Estimated by a model fitted to DFT

Ge (100) covered by MnO (100) | ML-r2SCAN+rVV10 | interfacial work of separation: 0.96 J m-2
CaCN2 (11-20) covered by CaZrO3 (010) | ML-r2SCAN+rVV10 | interfacial work of separation: 1.06 J m-2
KInTe2 (110) covered by ZnSnAs2 (110) | ML-r2SCAN+rVV10 | interfacial work of separation: 0.91 J m-2
Pm-3m ScPt3(110) on Pmmn TaNi3(010) | ML-r2SCAN+rVV10 | interfacial work of separation: 4.68 J m-2
PbSe (100) covered by Ta (110) | ML-r2SCAN+rVV10 (remark: this method failed a lab check: work of separation) | interfacial work of separation: 2.6 J m-2
Ibam Ba2ZnBi2(110) on P-3m1 MgAl2C2(0001) | ML-r2SCAN+rVV10 | interfacial work of separation: 0.56 J m-2
trigonal SiO2 (10-10) covered by PrHg (110) | ML-r2SCAN+rVV10 (remark: this method failed a lab check: work of separation) | interfacial work of separation: 2.77 J m-2
AuSn4 (001) covered by Ta (110) | ML-r2SCAN+rVV10 | interfacial work of separation: 2.94 J m-2
TlF3 (010) covered by FeSe2 (001) | ML-r2SCAN+rVV10 | interfacial work of separation: 1.53 J m-2
Zn (0001) covered by Ta (110) | ML-r2SCAN+rVV10 | interfacial work of separation: 3.13 J m-2
V8N (110) covered by TiB2 (10-12) | ML-r2SCAN+rVV10 | interfacial work of separation: 6.53 J m-2
cubic CdS (100) covered by AlGaAs2 (112) [zincblende (110)] | ML-r2SCAN+rVV10 | interfacial work of separation: 0.79 J m-2
LuPd (100) covered by PrMg (110) | ML-r2SCAN+rVV10 | interfacial work of separation: 2.39 J m-2
SrMg (110) covered by YPd3 (111) | ML-r2SCAN+rVV10 | interfacial work of separation: 2.15 J m-2
WTe2 (001) covered by CoPt (101) | ML-r2SCAN+rVV10 | interfacial work of separation: 1.21 J m-2
Fm-3m NaCl(110) on Cmc21 Sr2Nb2O7(010) | ML-r2SCAN+rVV10 | interfacial work of separation: 0.68 J m-2
ScRh3 (111) covered by Ti2AlN (0001) | ML-r2SCAN+rVV10 | interfacial work of separation: 5.08 J m-2
HfO2 (010) [Pbca] covered by YB12 (100) | ML-r2SCAN+rVV10 (remark: this method failed a lab check: work of separation) | interfacial work of separation: 2.8 J m-2
Ti (0001) bonded to corundum-type Al2O3 (0001) | ML-r2SCAN+rVV10 (remark: this method failed a lab check: a work of adhesion's change between two substrates) | interfacial work of separation: 2.1 J m-2
CuAl (11-2) covered by PdCu3 (110) | ML-r2SCAN+rVV10 | interfacial work of separation: 3.52 J m-2
Sc4C3 (110) covered by Sn (100) | ML-r2SCAN+rVV10 (remark: this method failed a lab check: work of separation) | interfacial work of separation: 1.9 J m-2
P63/mmc RhTe(10-10) on P63/mmc Ta4AlC3(0001) | ML-r2SCAN+rVV10 | interfacial work of separation: 3.24 J m-2
Ca (100) covered by Ni2Si (100) | ML-r2SCAN+rVV10 | interfacial work of separation: 2.6 J m-2
ThNi2 (10-11) covered by HfB2 (0001) | ML-r2SCAN+rVV10 | interfacial work of separation: 4.95 J m-2